Estimates for ideal, clean interfaces

R-3m KSmS2(10-14) on P42/ncm AuBr(001) by estimated r2SCAN+rVV10 → work of separation (WoS) 0.35 J/m²